Machine-learning estimates, not calculations

Compound	Space group	System	Functional	Remark	Result
Ge	-	Sn–vacancy pair moving on the Ge sublattice, 2+ charge state	ML-r2SCAN	-	migration barrier 1.36 eV
c-BAs	-	Ca atom occupying a B lattice site complexed with a Si atom occupying a B lattice site	estimated HSE06	-	binding energy E_b for neutral defects (positive if bound) 1.77 eV
AlN	-	O atom occupying a N lattice site complexed with a Cl interstitial defect	surrogate HSE06	-	binding energy E_b for O_N• + Clᵢ′ -> (O_N-Clᵢ)× (positive if bound) 1.76 eV
GaAs	-	Al atom occupying a Ga lattice site complexed with a Ga antisite on the As site	ML-predicted HSE06	-	binding energy E_b for Al_Ga× + Ga_As× -> (Al_Ga-Ga_As)× (positive if bound) 0.23 eV
corundum (Al₂O₃)	-	Be atom occupying an Al lattice site complexed with a Cu interstitial defect	estimated HSE06	shallow levels aren't counted	(1+/2+) CTL above the VBM 1.18 eV
rhombohedral LaAlO3	R-3c	Ag on Al's site next to interstitial Co	ML-HSE06	-	binding energy E_b for Ag_Al′ + Coᵢ•• -> (Ag_Al-Coᵢ)• (positive if bound) 1.24 eV
cuprite Cu₂O	-	diffusion of interstitial Ru, 3+ charge state	ML-predicted HSE06	-	migration barrier 1.21 eV
anatase (TiO₂)	-	Ti-site vacancy complexed with a vanadium interstitial defect	estimated HSE06	shallow levels aren't counted	(1+/2+) CTL above the VBM 1.47 eV